# Learned estimates of DFT results (not first-principles results)

When an amorphous SiO2–HfO2 dielectric stack incorporating a layer of Ag–Tc–O with cation fractions of 50% Ag and 50% Tc is calculated with ML-r2SCAN (remark: a learned potential made the glass; this method failed a lab check; the HfO2 is largely crystalline), the threshold voltage shift is -0.639 V.